Estimated by a model fitted to DFT

formula & symmetry & system & method & remark & result \\
\hline
orthorhombic HfO2 & Pca2_1, orthorhombic & Te-H pair (Te_O–H_i) & estimated hybrid DFT (HSE06) & shallow levels aren't counted & (+5/+3) CTL above the VBM 1.04 eV \\
SiC & P63mc & Ru migration by the vacancy mechanism, 4H, on Si's site, paired with a vacancy of Si, charge +2 & ML-DFT (r2SCAN) & - & migration barrier 5.44 eV \\